Estimated by a model fitted to DFT

According to ML-estimated r2SCAN+rVV10, a film of cubic TiW (100) [bcc (100)] on hexagonal CuS (0001) has a W_sep of 5.1 J/m².
According to ML-estimated r2SCAN+rVV10, a film of Rh (111) on PbWO4 (101) (remark: this method failed a lab check: a work of adhesion's change between two substrates) has a W_sep of 0.8 J/m².
At the ML-estimated r2SCAN+rVV10 level, a film of Pt3Sn (111) on WO2 (100) (remark: this method has passed no lab check, and failed one on pairs that react) shows a W_sep of 1.9 J/m².
At the ML-estimated r2SCAN+rVV10 level, a film of cubic Co (100) on hexagonal TaGe2 (10-10) shows a W_sep of 3.7 J/m².